Machine-learning estimates, not calculations

We ran ML-r2SCAN+rVV10 on the NaHoS₂ (101̄4)/BaWO₄ (001) interface and found that its ideal work of separation (W_sep) is 0.78 J/m2.

We ran ML-r2SCAN+rVV10 on the CuInSe₂ (101)/TlI (010) interface and found that its ideal work of separation (W_sep) is 0.35 J/m2.

When Ba(110) on Co-ended CoSi(111) (FeSi structure) is calculated with ML-r2SCAN+rVV10 (remark: this method has passed no lab check, and failed one on pairs that react), the separation work is 2.2 J/m2.

When the AlB2-type YSi₂ (101̄0)/BaSnO₃ (110) interface is calculated with ML-r2SCAN+rVV10 (remark: this method failed a lab check: work of separation), the ideal work of separation (W_sep) is 1.87 J/m2.

We ran ML-r2SCAN+rVV10 on the Cs (100)/Dy (101̄1) interface and found that its ideal work of separation (W_sep) is 0.52 J/m2.

When the ScTaO₄ (010)/BaHCl (001) interface is calculated with ML-r2SCAN+rVV10, the ideal work of separation (W_sep) is 0.43 J/m2.

We ran ML-r2SCAN+rVV10 on the TiAl (101)/Y₃GaO₆ (110) interface (remark: this method failed a lab check: work of separation) and found that its ideal work of separation (W_sep) is 1.3 J/m2.

We ran ML-r2SCAN+rVV10 on the LaSF (001)/Mg₃NF₃ (100) interface and found that its ideal work of separation (W_sep) is 0.97 J/m2.